Crystal & Symmetry & Theory & A^U \\
\hline
intermetallic Zr2Co8CuNi & Imm2 & ML-r²SCAN & 0.71 \\
yttrium rhodium oxide YRhO3 & Pnma & ML-r²SCAN & 0.72 \\
Ca2Rh4ZnAl3 & P-4m2 & ML-r²SCAN & 0.247 \\
intermetallic ScGaZn11 & C2/m & ML-r²SCAN & 0.201 \\
scandium nitride Sc2N & P-3m1 & ML-r²SCAN & 4.2 \\
Pr2O2Se & P-3m1 & ML-r²SCAN & 0.146 \\
NiInGa2 & Cmcm & ML-r²SCAN & 0.67 \\
barium magnesium hafnium sulfide Ba2MgHfS5 & Cmc21 & ML-r²SCAN & 0.77 \\
LaRuPN & P4/nmm & ML-r²SCAN & 0.175 \\
RuAuAl2 & P4/mmm & ML-r²SCAN & 0.255 \\
OCoRhSi2 & I-4m2 & ML-r²SCAN & 1.55 \\
intermetallic VPd5Au4 & P4/mmm & ML-r²SCAN & 1.08 \\
intermetallic Ir2Rh2Au3 & C2/m & ML-r²SCAN & 0.63 \\
intermetallic YAlNi2Zn & P-62m & ML-r²SCAN & 0.58 \\
potassium cadmium fluoride KCdF3 & Pm-3m & ML-r²SCAN & 2.10 \\
vanadium iron boride V3Fe3B8 & C2/m & ML-r²SCAN & 0.110 \\
lutetium platinum germanide LuPtGe & Pmmn & ML-r²SCAN & 0.32 \\
intermetallic NiZn5 & Pmmn & ML-r²SCAN & 0.56 \\
intermetallic YTa12Al3 & P4/mmm & ML-r²SCAN & 0.43 \\
sodium molybdenum fluoride Na7MoF12 & R-3 & ML-r2SCAN+U & 0.176 \\
intermetallic Co8Ag8SnAu3 & P321 & ML-r²SCAN & 0.97 \\
V6H3FeN2O5 & C2/c & ML-r2SCAN+rVV10 & 0.32 \\
thallium chloride TlCl & Cm & ML-r2SCAN+rVV10 & 1.75 \\
barium niobium sulfide BaNb6S8 & P-6 & ML-r²SCAN & 0.161 \\
Li2Te3V2O8(CO3) & P63/m & ML-r2SCAN+U & 0.77 \\
intermetallic VRhIrZn & P3m1 & ML-r²SCAN & 0.74 \\
Nb3GeB8 & P6/mmm & ML-r²SCAN & 0.69 \\
GaGeW2 & Cmcm & ML-r²SCAN & 0.46 \\
Sr3Lu2TeO5 & P-31m & ML-r²SCAN & 0.41 \\
intermetallic Zn3Rh4 & I4/mmm & ML-r²SCAN & 1.41 \\
intermetallic Rh5AgGa4 & P4/mmm & ML-r²SCAN & 0.137 \\
lanthanum barium sulfide La4BaS2 & Cmcm & ML-r2SCAN+rVV10 & 0.93 \\